Surrogate-model predictions

Formula, Symmetry, Case, Method, Result
m-HfO2, -, F_O substitution paired with a sodium atom occupying a hafnium site, surrogate HSE06, fixed-charge binding energy for F_O(+1) + Na_Hf(+1) → F_O–Na_Hf(+2) 0.27 eV
4H-SiC, P63mc, S_C substitution beside substitutional Cl on the C sublattice, surrogate HSE06, energy released by the reaction Cl_C(0) + S_C(+1) → Cl_C–S_C(+1) 0.85 eV